crystal & symmetry & method & result \\
\hline
Au$_8$Mg$_2$Ga & C2/m & ML-DFT-r2SCAN & interband ε$_2$ averaged over 800–2500 nm 51.1 \\
Ni$_9$In$_2$Sn & P4/mmm & ML-DFT-r2SCAN & ε″ (interband, 0.75 eV) 72 \\
Rb$_6$NbI$_{12}$ & R$\bar{3}$ & ML-r2SCAN+rVV10 & estimated electronic band gap E$_g$ with SOC included 0.06 eV \\
ZrPdPtGa & F-43m & ML-DFT-r2SCAN & ε″ (interband, 5 eV) 12.7 \\